Estimates from a network trained on simulations for known or invented materials

titanium monosilicide (Pnma) by ML-r2SCAN => F_vib(100 K) 54.2 meV/atom
Sc3CuO5 (P21/m) by ML-r2SCAN => F_vib(100 K) 63.7 meV/atom
K2PtBr6O18 (R-3) by ML-r2SCAN => F_vib(100 K) 62.9 meV/atom
AlGeAsSe (P3m1) by ML-r2SCAN+rVV10 => F_vib(100 K) 32.3 meV/atom
La2GeBr2 (R-3m) by ML-r2SCAN+rVV10 => F_vib(100 K) 12.9 meV/atom
Rb2AgGaF6 (R-3m) by ML-r2SCAN => F_vib(100 K) 32.1 meV/atom
In4As3N (P-43m) by ML-r2SCAN => F_vib(100 K) 27.3 meV/atom
Rb2Mo3O12Te (P31c) by ML-r2SCAN => F_vib(100 K) 62.6 meV/atom
MnBe2SiSe4 (Pmn21) by ML-r2SCAN => F_vib(100 K) 43.3 meV/atom
Fe2Cs6O7 (P21/c) by ML-r2SCAN+U => F_vib(100 K) 32.6 meV/atom
Sr2HfS4 (C2) by ML-r2SCAN+U => F_vib(100 K) 27.8 meV/atom
FeCsF3 (Cmcm) by ML-r2SCAN+U => F_vib(100 K) 33.1 meV/atom
Si3C2S5O5 (P1) by ML-r2SCAN+rVV10 => F_vib(100 K) 83.2 meV/atom
Hf2Ca3CsAsN4 (P1) by ML-r2SCAN+rVV10 => F_vib(100 K) 45.8 meV/atom
PdNdCsO3 (C2/m) by ML-r2SCAN => F_vib(100 K) 42.4 meV/atom
TlCsTe2 (I4/mcm) by ML-r2SCAN+rVV10 => F_vib(100 K) -0.5 meV/atom
Y2Mn7BeSi14 (Pmm2) by ML-r2SCAN => F_vib(100 K) 52.3 meV/atom
Rh3MoZn3O11 (Pm) by ML-r2SCAN => F_vib(100 K) 67.0 meV/atom
ZnAg2O4 (I41/amd) by ML-r2SCAN+U => F_vib(100 K) 58.3 meV/atom
BeMnTeO6 (P-31c) by ML-r2SCAN+U => F_vib(100 K) 86.0 meV/atom
AlIn3P4 (Aea2) by ML-r2SCAN => F_vib(100 K) 38.8 meV/atom
GaTiON (Pmc21) by ML-r2SCAN => F_vib(100 K) 63.2 meV/atom
NpBa2Ag2S5 (C2/m) by ML-r2SCAN => F_vib(100 K) 20.8 meV/atom
Ta2Ba2TeO10 (Pbca) by ML-r2SCAN => F_vib(100 K) 62.7 meV/atom